{"formula": "MgHgZn2S4", "sg": "I-42m", "case": "Al on Mg's site", "xc": "ML-r2SCAN with HSE06 band edges", "remark": "further charges may be stable", "(+1/0) donor level above the valence band [eV]": 2.6}
{"formula": "Sc", "sg": "Fm-3m", "case": "dilute Al solute", "xc": "ML-DFT-r2SCAN", "heat of solution with respect to the pure elemental solute [eV]": -1.0}
{"formula": "hexagonal La₃GaCrS₇", "sg": "P6₃", "case": "point defect N_S", "xc": "ML-DFT-r2SCAN", "remark": "further charges may be stable", "acceptor ionization energy (0/-1) [eV]": 0.5}
{"formula": "trigonal MgAl₃O", "sg": "P3̄m1", "xc": "ML-DFT-r2SCAN", "bulk elastic modulus [GPa]": 92}
{"formula": "monoclinic ordered Ga₀.₇₅Al₀.₂₅N", "sg": "Pm", "case": "point defect Sn_Al", "xc": "an ML model of the study of a defect (r2SCAN, against HSE06's band edges)", "remark": "further charges may be stable", "ΔEf of the defect at midgap under optimal growth conditions for its formation [eV]": 1.5}
{"formula": "Mg2Be17", "sg": "I-42d", "case": "(116) surface", "xc": "ML-r2SCAN+rVV10", "surface energy γ [J/m²]": 2.1}
{"formula": "Be(0001)/LaScO₃(001)", "xc": "ML-r2SCAN+rVV10 with HSE06 band edges", "n-type Schottky barrier [eV]": 2.0}
{"formula": "monoclinic NaSr₄SiS₄", "sg": "Cc", "xc": "ML-DFT-r2SCAN", "mh* [mₑ]": 3}
{"formula": "monoclinic AgZn₂BrO₄", "sg": "C2/m", "case": "temperature: 300", "xc": "ML-DFT-r2SCAN", "average lattice thermal conductivity κL at 300 K without isotope scattering (Boltzmann transport equation, r2SCAN) [W m-1 K-1]": 6}
{"formula": "tetragonal ScAu₄Hf", "sg": "I4mm", "xc": "ML-DFT-r2SCAN", "bulk elastic modulus [GPa]": 152}
{"formula": "triclinic KLu₃MgCu₂Te₇", "sg": "P1̄", "xc": "ML-r2SCAN+rVV10", "E_f [eV per atom]": -1.2}
{"formula": "amorphous Ti0.5Y0.5O1.5N0.17 on GaN", "xc": "ML-r2SCAN with hybrid band edges", "remark": "a learned potential made the glass; this method failed a lab check", "conduction band offset Ec(Ti₀.₅Y₀.₅O₁.₅N₀.₁₇) − Ec(GaN) [eV]": 0.9}
{"formula": "orthorhombic ZnCoS₂", "sg": "Pmc2₁", "xc": "ML-r2SCAN+rVV10", "mh* [mₑ]": 2.1}
{"formula": "Mn3Ti3Sn2O16", "sg": "Cm", "xc": "ML-r2SCAN+U", "modulus of elasticity in shear [GPa]": 72}
{"formula": "BaO(100) [Fm3̄m]/SrPd₂(111) [Fd3̄m] interface", "xc": "ML-r2SCAN+rVV10", "remark": "this method failed a lab check", "work of separation (WoS) [J/m²]": 1.1}
{"formula": "tetragonal GeAs₂O₄(100) surface", "sg": "P4₂/m", "xc": "ML-r2SCAN+rVV10", "ionization potential [eV]": 6.0}
{"formula": "trigonal Nb₄Ge₂C₃(0001) surface", "sg": "P3̄m1", "xc": "ML-DFT-r2SCAN", "electron work function [eV]": 5.5}
{"formula": "tetragonal Fr₂PdCl₅", "sg": "P4/mmm", "xc": "ML-r2SCAN+rVV10", "conduction-band effective mass [mₑ]": 0.3}
{"formula": "amorphous Ti81Ta12Nb7 oxide", "xc": "ML-r2SCAN+rVV10", "remark": "a learned potential made the glass", "ρ [g/cc]": 4.6}
{"formula": "zirconium in hexagonal close-packed cobalt at 900 K", "xc": "ML-DFT-r2SCAN", "grain-boundary segregation free energy ΔG_seg [eV]": -0.9}
{"formula": "Pm-3m ZrIr3(110) on Fm-3m HfN(100)", "xc": "ML-r2SCAN+rVV10", "remark": "this method failed a lab check", "work of separation (WoS) [J/m²]": 4.1}
{"formula": "single-layer PtSe₂ on a Co(101̄0) electrode", "xc": "ML-r2SCAN+rVV10 with HSE06 band edges", "remark": "this method failed a lab check", "n-type Schottky barrier [eV]": 1.1}
{"formula": "monoclinic NdY₈Lu₃Cr₃FeO₂₄", "sg": "P2₁/c", "xc": "ML-r2SCAN+U", "remark": "without LO-TO splitting", "highest Γ-point phonon frequency [cm^-1]": 691}
{"formula": "hexagonal Pd₂HfSb", "sg": "P6₃/mmc", "case": "point defect V_Pd⁰, Pd-rich", "xc": "ML-DFT-r2SCAN", "E_form [eV]": 1.1}